Estimates from a network trained on simulations for materials that may not exist

Within ML-r2SCAN+rVV10, tetragonal IrO2(100) on a tetragonal TiAl(101) substrate is found to have a contact potential difference of 1.7 eV.
trigonal BaO6TeZr in P312, #149 was studied in ML-r²SCAN, where its electron effective mass along the c axis equals 1.5 m_0.
tetragonal BaSc4In5 intermetallic in P4/mmm, #123 was studied in ML-r²SCAN, where its imaginary part of the interband dielectric function at 1.25 eV equals 30.
Within ML-r²SCAN, trigonal BaCS2Zr4 in P-3m1, #164 is found to have a visible light transmittance of a 10 nm film of 36 %.
ScPt2AgGa2 in P-3m1 was studied in ML-r²SCAN, where its dip position in the reflection spectrum equals 441 nm.
Within ML-r2SCAN+rVV10 with HSE06 band edges, R-3m Bi2Te2S(0001) on P21/c BaO2H2(10-1), fit 2 is found to have a ΔE_c (Bi2Te2S relative to BaO2H2) of -5.0 eV.
Within ML-r2SCAN+rVV10, orthorhombic MoO3(100) on a monoclinic Ga2O3(100) substrate is found to have an interfacial dipole shift of -0.2 eV.
Within ML-r2SCAN+rVV10 shifted to the HSE06 gap, orthorhombic potassium praseodymium chloride K2PrCl5 in Pnma, #62 is found to have a long-wavelength Δn of 0.013.
orthorhombic BeGeLi2S4 in Pmn21, #31 (at 300 K) was studied in ML-r²SCAN, where its median lifetime of heat-carrying phonons equals 29 ps.
Within ML-r²SCAN, SrAg5 in P3 is found to have a density of states at the Fermi level of 0.34 per eV per atom.
Within ML-HSE06, triclinic lanthanum gallium titanium oxide La24GaTi7O48 in P1, #1 is found to have an atomic volume of 16 Å³ per atom.
Within ML-r²SCAN, orthorhombic Nb2Ru intermetallic in Fmmm, #69 is found to have an atomic volume of 16 Å³ per atom.
Within ML-r²SCAN, tetragonal vanadium aluminum germanide VAlGe in P4/nmm, #129 is found to have an imaginary part of the interband dielectric function at 1.25 eV of 15.
Within ML-r2SCAN+U, FeCr4Cl4F in P42/nnm is found to have a predicted E_g (direct) of 0.6 eV.
hocartite (Ag2FeS4Sn) was studied in ML-r²SCAN, where its phonon contribution to the Helmholtz free energy (T = 1000 K) equals -421 meV per atom.
Within ML-r²SCAN, monoclinic Ca3Cu2In7 intermetallic in Pm, #6 is found to have a R at λ = 550 nm of 65 %.
Within ML-r²SCAN, monoclinic strontium bismuth sulfide SrBi2S4 in P21/c, #14 is found to have an atomic volume of 26 Å³ per atom.
Within ML-r²SCAN, trigonal CdCrO6Te in P-31c, #163 is found to have a cohesion energy calculated with SO coupling of 4.1 eV atom⁻¹.
Within ML-r2SCAN+rVV10 and r2SCAN, orthorhombic LaLiSSrTe2 in Cmcm, #63 is found to have a highest LO frequency of the IR-active modes of 370 cm^-1.
Within ML-r²SCAN, cubic CsO3Sb in Fd-3m, #227 is found to have a B of 130 GPa.
triclinic C14H15Cl2Br3Zn in P-1, #2 was studied in ML-r2SCAN+rVV10, where its atomic volume equals 12 Å³ per atom.
Within ML-r²SCAN, hexagonal Ga2Te3 (gallium(III) telluride) in P61, #169 is found to have a magnetic moment of 0.00 μ_B/atom.
rhombohedral Ag6AuCu3Pd5W in R-3m, #166 was studied in ML-r²SCAN, where its optical dielectric constant (imaginary part, 633 nm) equals 21.
triclinic C8H14O8 in P-1, #2 was studied in ML-r²SCAN, where its hole effective mass along the c axis equals 5 m_0.
hexagonal ordered Ba0.5Sr0.5Sb in P-62m, #189 was studied in ML-r2SCAN+rVV10, where its pressure derivative of the band gap equals 0 meV/GPa.
orthorhombic holmium manganese oxide HoMn2O5 in Pbam, #55 was studied in ML-r2SCAN+U, where its Poisson ratio (ν) equals 0.28.
Within ML-r²SCAN, monoclinic C2GeTi3 in C2/m, #12 is found to have a stiffness matrix element C13 of 100 GPa.
hexagonal LaH3 (lanthanum trihydride) in P63cm, #185 was studied in ML-r²SCAN, where its hole eff. mass (ab plane) equals 0.5 m_0.
rhombohedral Sr2Pd3Pt intermetallic in R-3m, #166 was studied in ML-r²SCAN, where its spectral extent of optical hyperbolicity equals 0.00 eV.
Within ML-r²SCAN, orthorhombic CaAg2Zr intermetallic in Pnma, #62 is found to have a solar absorptance α_s (opaque) of 42 %.
rhombohedral La2MnAl intermetallic in R3m, #160 was studied in ML-r2SCAN+rVV10, where its stiffness matrix element C11 equals 75 GPa.
Within ML-r²SCAN, rhombohedral AsO7Sc3 in R3m, #160 is found to have a largest thin-film piezoelectric coefficient e_31,f of 0.5 C m⁻².